Surrogate-model predictions for known or invented materials (not simulated directly).

When TiN(001) on PdCoO2(01−12) (delafossite structure) is calculated with ML-r2SCAN+rVV10 (remark: this method failed a lab check), the interface separation energy is 2.1 J/m2.
We ran ML-r2SCAN meta-GGA on the Ca impurity in Mo at T = 600 K and found that its ΔG_seg at grain boundaries is -1.5 eV.
When CaAl3GeN5 (P21212) is calculated with ML-r2SCAN meta-GGA (remark: without LO-TO splitting), the ω_max(Γ) is 890 cm⁻¹.
When melt-quenched amorphous Fe–H (95 at.% Fe and 5 at.% H, mass density 2.249 g cm⁻³) is calculated with ML-r2SCAN meta-GGA (remark: a learned potential made the glass), the static dielectric constant is 13.
We ran ML-r2SCAN meta-GGA on melt-quenched amorphous Si-Al-O-N (cation ratio Si:Al = 84:16, N/(N+O) = 0.3) (remark: a learned potential made the glass) and found that its form. energy is -2.3 eV/atom.
When Fe_{i} in Mg2TaBO6 (Pnma) is calculated with an ML model of the study of a defect (r2SCAN, against HSE06's band edges) (remark: further charges may be stable), the defect formation energy E_f (EF at midgap, most favorable chemical potentials) is 2.0 eV.
We ran ML-r2SCAN+rVV10 on the (11-21) facet of CrTc (P-3m1) and found that its vacuum work function is 4.3 eV.
When the (01-12) facet of NiSnF6 (R-3) is calculated with ML-r2SCAN+U, the E_surf is 0.5 J/m2.
When Imma Zn2SnO4(011) [spinel (111)] on Pmc21 InGaN2(100) [wurtzite (11-20)] is calculated with ML-r2SCAN+rVV10 (remark: this method failed a lab check), the work of separation per unit area is 1.9 J/m2.
When Be15InO16 (P-4m2) is calculated with ML-PBEsol+U, on the structure from r2SCAN+U, the ε_inf is 3.5.
We ran ML-r2SCAN meta-GGA on KBrO3 (P21/m) and found that its bulk modulus K is 22 GPa.
We ran ML-r2SCAN+rVV10 with HSE06 band edges on La_{Cu} in CuGaTeSe (Cc) (growth conditions giving the lowest defect formation energy) (remark: further charges may be stable) and found that its defect formation energy E^f for a mid-gap Fermi level is 3.3 eV.
We ran ML-r2SCAN+rVV10 on ZnFeAlTe2Se2 (Pmm2) and found that its bulk modulus K is 36 GPa.
When Ca2PdGa6 (C2/m) is calculated with ML-r2SCAN meta-GGA, the bulk modulus K is 69 GPa.
We ran ML-r2SCAN meta-GGA on the (100) facet of Ru2RhGa3 (P212121) and found that its vacuum work function is 4.7 eV.
When N_{O} in SrCa5O6 (C2/m) is calculated with ML-r2SCAN with HSE06 band edges (remark: further charges may be stable), the charge-state transition level (+1/0) referenced to the VBM is 1.1 eV.
When melt-quenched amorphous AlTaNbOx (Al:Ta:Nb = 63:22:15) is calculated with ML-r2SCAN meta-GGA (remark: a learned potential made the glass), the static dielectric constant is 12.
When a rhombohedral NaInSe2(10-11)/SiO2(100) [I-42d] stack is calculated with ML-r2SCAN+rVV10 with HSE06 band edges, the valence band offset Ev(film) − Ev(substrate) is 3.5 eV.
When Ag2Cu2TiS4 (I-42m) is calculated with ML-r2SCAN meta-GGA, the G-modulus is 20 GPa.
We ran ML-r2SCAN and HSE06 on CsUO3Cl (P21/m) and found that its low-frequency dielectric constant is 9.
When ThHgAsN (R-3m) is calculated with ML-r2SCAN meta-GGA, the r2SCAN high-frequency relative permittivity is 13.
We ran ML-r2SCAN, from the Fermi surface on Rh2PSe4 (P21/c) and found that its average plasma frequency ωp is 1.9 eV.
When the (11-20) facet of K3Sc2Cl9 (R-3c) (from the bulk band edges) is calculated with ML-r2SCAN+rVV10, the ionization energy is 6.8 eV.
When Mn2Ga3Ni4SeS2 (P-6m2) is calculated with ML-DFT (PBEsol), the formation energy is -0.4 eV/atom.